At the ML-r2SCAN+rVV10 level, orthorhombic NaLiCaI$_{4}$ [Pnma, no. 62] shows a predicted band gap of 4.4 eV.
According to ML-HSE06 with spin–orbit coupling, the In$_{0.5}$Ga$_{0.5}$As$_{0.75}$P$_{0.25}$/InP$_{0.5}$As$_{0.5}$ interface on InP(110) (remark: this method failed a lab check) has a hole barrier from the first layer into the second of 0.0 eV.